Machine-learning estimates, not calculations

C (Fd-3m), Li on C's site next to interstitial K by surrogate HSE06 => binding energy for all-neutral constituents 6.9 eV
fluorite CaF2, nearest-neighbour configuration of the F vacancy and Si substituting for Ca by surrogate HSE06 => binding energy of the complex formed via Si_Ca(0) + v_F(+1) → Si_Ca–v_F(+1) 0.78 eV
m-HfO2, Be interstitial and interstitial Cu side by side by surrogate HSE06 => association energy for Be_i(+2) + Cu_i(+1) → Be_i–Cu_i(+3) -0.11 eV
2H-WSe2 (P63/mmc), nearest-neighbor pair of a vacancy on the Se site and Si substituting for W by ML-estimated HSE06 => stabilization energy of the pair in Si_W(-1) + v_Se(0) → Si_W–v_Se(-1) 0.49 eV
wurtzite GaN, first-neighbour pair formed by a single Ga interstitial and an extra N atom between lattice sites by ML-predicted HSE06 => complex binding energy, Ga_i(+1) + N_i(-1) → Ga_i–N_i(0) 2.43 eV
sinoite (Si2N2O), first-neighbour pair formed by one P atom in place of a host O atom and Al occupying one Si site by ML-HSE06 => binding energy (positive if they attract) (Al_Si(0) + P_O(+1) → Al_Si–P_O(+1)) 1.82 eV
4H-SiC, interstitial F beside interstitial Cr by ML-predicted HSE06 => binding energy evaluated at the conduction band's bottom 0.46 eV
rutile SnO2, Hf on the Sn site paired with a Si atom occupying a Sn site by ML-estimated HSE06 => neutral-state association energy 0.16 eV
α-quartz SiO2 (P3221), Ge on Si's site next to Sr on Si's site by ML-HSE06 => complex binding energy for total charge +2 0.29 eV
zinc-blende CdTe, Br on Te's site next to Sr on Cd's site by ML-estimated HSE06 => fixed-charge binding energy (q = +1) 0.34 eV
HfZrO4 (Pc), P_Hf-V_Zr pair, an ordered alloy by surrogate HSE06 => binding energy of the complex formed via P_Hf(-1) + v_Zr(-4) → P_Hf–v_Zr(-5) 0.21 eV
CuAu-type InGaAs2, interstitial C directly beside a single Y atom replacing In, an ordered alloy by ML-HSE06 => pair binding energy for a Fermi level at mid-gap 0.34 eV
diamond cubic Si (Fd-3m), V_Si-Fe_i pair by ML-predicted HSE06 => binding energy (Fermi level at the conduction band's bottom) 1.92 eV
θ-Al2O3, W on Al's site next to interstitial Be by ML-predicted HSE06 => binding energy of the pair in charge state -2 1.39 eV
monoclinic ZrO2, interstitial Co atom immediately neighbouring In substituting for Zr by estimated HSE06 => binding energy (positive if they attract) (Fermi level at the conduction band's bottom) 0.27 eV
β-Ga2O3 (C2/m), Co atom at an interstitial site beside In replacing a Ga atom by ML-predicted HSE06 => fixed-charge binding energy (q = +2) -0.07 eV
zinc-blende GaAs, Cu on Ga's site next to interstitial Mn by ML-estimated HSE06 => binding energy (positive if they attract) (between neutral defects) 2.12 eV